Values estimated by a neural network for real and hypothetical materials.

At the ML-r²SCAN+rVV10 with HSE06 band edges level, the HgIn (01-12)/Sr$_{2}$PdO$_{3}$ (101) interface (remark: this method failed a lab check) shows a Schottky barrier Φ$_{n}$ of 0.45 eV.

At the ML-r²SCAN+rVV10 with HSE06 band edges level, a film of Fe (110) on Sr-terminated orthorhombic perovskite-structured SrHfO$_{3}$ (010) shows a Schottky barrier Φ$_{n}$ of 1.94 eV.

According to ML-r2SCAN, the (10-14) surface of Sc2CaMg2 in R-3m has a specific surface energy of 0.90 J/m^2.

According to ML-r²SCAN+rVV10, single-layer GaTe contacted by NiSi$_{2}$ (110) has a rigid work of separation of 0.34 J/m^2.

At the ML-r²SCAN+rVV10 level, a (101) slab of BaTeS$_{4}$ in #142 shows an ionization potential (IP) of 5.36 eV.

At the ML-PBEsol with spin–orbit coupling level, IrGa2 in Cmcm shows an electron-phonon resistivity at 300 K of 23.9 uOhm cm.

According to ML-r²SCAN+rVV10, Cd and Zn on each other's sites in CdZnTe2 in P-4m2 (charge: 0) has an E$_{f}$ (close antisite pair) of -0.06 eV.

According to ML-r²SCAN+rVV10, Zn$_{3}$Au$_{2}$Ga$_{2}$ in #65 has a shear elastic modulus of 21.7 GPa.